# Surrogate-model predictions for known or invented materials

When the (110) surface of ErCoO4 in Pbam is calculated with ML-r2SCAN, the vacuum work function is 6.04 eV.
We ran ML-HSE06 on a learned potential's paths on migration of the Li interstitial in LiInTe2 in I-42d (ion charge: 1, path: the easiest) and found that its barrier height for migration is 0.38 eV.
We ran ML-RPBE on a (0001)-oriented surface of Pr2Sn2I in P6_3/mmc and found that its E_ads of CO (RPBE) is -0.38 eV.
When amorphous As38Ti36La21Sr5 oxide is calculated with ML-r2SCAN (remark: a learned potential made the glass), the estimated band gap including tail states is 3.25 eV.
When C17H15NS in P21 is calculated with ML-r²SCAN+rVV10, the effective mass of holes is 8.2 m0.
We ran ML-PBEsol on a (101)-oriented surface of HfV3Fe2Te8 in I4/mmm and found that its vacuum work function is 4.76 eV.
We ran ML-r2SCAN on non-crystalline Ti0.74Al0.21Si0.05O1.9 (remark: a learned potential made the glass) and found that its static relative permittivity is 22.5.
When Sc2V3Ni6RhO18 in Cc is calculated with ML-r2SCAN (remark: without LO-TO splitting), the highest phonon wavenumber at q = 0 (without LO–TO splitting) is 852 1/cm.
We ran ML-r2SCAN on HoCuSi in P6_3/mmc and found that its plasma frequency is 3.07 eV.
We ran ML-HSE06 on a (010)-oriented surface of AgCrZrS4 in P2 (from the bulk band edges) and found that its ionization potential is 6.30 eV.
We ran ML-DD-RSH-CAM on a Fr vacancy defect in FrAuH3 in I4/mmm (remark: further charges may be stable) and found that its E(0/−1) - E_VBM is 1.33 eV.
We ran ML-r2SCAN on KRh6B4 in P6/mmm and found that its plasma frequency is 4.15 eV.